Machine-learning estimates, not calculations

Be on Hf's site next to C on Hf's site in HfO2 (Pca21) was studied in ML-predicted hybrid DFT (HSE06), where its binding energy ((Be_Hf–C_Hf)[0] formed from Be_Hf[0] + C_Hf[0], positive means attraction) equals 1.62 eV.
Within surrogate DFT (r2SCAN), W migration by the interstitial mechanism in Y2O3 (Ia-3) (bixbyite, charge 0) is found to have a migration barrier of 1.78 eV.
Within estimated hybrid DFT (HSE06), the Nb_Al-H_i associate in theta-Al2O3 (remark: shallow levels aren't counted) is found to have a (0/−) defect level above the top of the valence band of 5.38 eV.
The Fe_Ga-Na_Ga associate in GaN was studied in ML-estimated hybrid DFT (HSE06) (remark: shallow levels aren't counted), where its (0/−) defect level above the top of the valence band equals 0.63 eV.
The In_Zn-F_i associate in ZnO was studied in ML-predicted hybrid DFT (HSE06), where its binding energy (Fermi energy at the valence band edge, positive means attraction) equals -0.15 eV.
Within surrogate DFT (r2SCAN), diffusion of interstitial oxygen in GaAs (neutral) is found to have a migration barrier of 1.98 eV.
The As_P-Fe_Ga associate in GaP was studied in ML-predicted hybrid DFT (HSE06), where its binding energy (neutral defects, positive means attraction) equals 0.18 eV.
Within ML-hybrid DFT (HSE06), Ta on Si's site next to Zn on Si's site in beta-Si3N4 (P63/m) is found to have a binding energy (neutral defects, positive means attraction) of 4.09 eV.
The Sn_Si-Vac_Si associate in sinoite (Si2N2O) was studied in estimated hybrid DFT (HSE06) (remark: shallow levels aren't counted), where its (3−/4−) defect level above the top of the valence band equals 4.38 eV.
Within ML-predicted hybrid DFT (HSE06), Se on O's site next to W on Hf's site in HfZrO4 (Pc) (an ordered alloy) (remark: shallow levels aren't counted) is found to have a (0/−) defect level above the top of the valence band of 4.54 eV.
Within estimated hybrid DFT (HSE06), the Al_La-La_i associate in hexagonal La2O3 is found to have a binding energy ((Al_La–La_i)[0] formed from Al_La[−] + La_i[+], positive means attraction) of 1.23 eV.
Within ML-estimated hybrid DFT (HSE06), Br on O's site next to Mg on Ga's site in InGaZnO4 (P2/m) (an ordered alloy) (remark: shallow levels aren't counted) is found to have a (2+/+) defect level above the top of the valence band of 0.6 eV.
Diffusion of gallium-site nickel via gallium vacancies in GaSb (-2 charge state) was studied in surrogate hybrid DFT (HSE06), where its migration barrier equals 1.67 eV.
Ag on Si's site next to N on Si's site in diamond cubic Si (Fd-3m) was studied in ML-predicted hybrid DFT (HSE06) (remark: shallow levels aren't counted), where its (0/−) defect level above the top of the valence band equals 0.68 eV.
A nickel interstitial defect complexed with a boron atom occupying a zinc lattice site in zincblende zinc sulfide (F-43m, #216) was studied in surrogate hybrid DFT (HSE06) (remark: shallow levels aren't counted), where its (2+/+) defect level above the top of the valence band equals 0.9 eV.
Sr migration by the vacancy mechanism in CaF2 (Fm-3m) (fluorite-type, on Ca's site, paired with a vacancy of Ca, charge -2) was studied in ML-DFT (r2SCAN), where its migration barrier equals 2.14 eV.
Within surrogate hybrid DFT (HSE06), Cl migration by the interstitial mechanism in MoS2 (P63/mmc) (bulk 2H, charge -1) is found to have a migration barrier of 0.86 eV.
Ge on Al's site next to a vacancy of As in zinc-blende AlAs (F-43m) was studied in ML-estimated hybrid DFT (HSE06), where its binding energy (Fermi energy at the conduction band edge, positive means attraction) equals 1.41 eV.
Cu on Zr's site next to La on Zr's site in monoclinic ZrO2 (P21/c) was studied in ML-predicted hybrid DFT (HSE06), where its binding energy ((Cu_Zr–La_Zr)[2−] formed from Cu_Zr[−] + La_Zr[−], positive means attraction) equals 0.67 eV.
The F_P-P_In associate in InP was studied in ML-hybrid DFT (HSE06), where its binding energy (Fermi energy at mid-gap, positive means attraction) equals 1.12 eV.
Li on Si's site next to interstitial H in 4H-SiC (P63mc) was studied in ML-predicted hybrid DFT (HSE06), where its binding energy (neutral defects, positive means attraction) equals 4.11 eV.
Within ML-predicted DFT (r2SCAN), diffusion of beryllium-site germanium via beryllium vacancies in hexagonal BeO (P63mc, No. 186) (wurtzite, neutral) is found to have a migration barrier of 2.32 eV.
Hf on Sn's site next to interstitial Mn in rutile SnO2 (P42/mnm) was studied in ML-predicted hybrid DFT (HSE06), where its binding energy ((Hf_Sn–Mn_i)[4+] formed from Hf_Sn[0] + Mn_i[4+], positive means attraction) equals 0.28 eV.
Within ML-estimated DFT (r2SCAN), diffusion of aluminum-site antimony via aluminum vacancies in Al is found to have a migration barrier of 0.92 eV.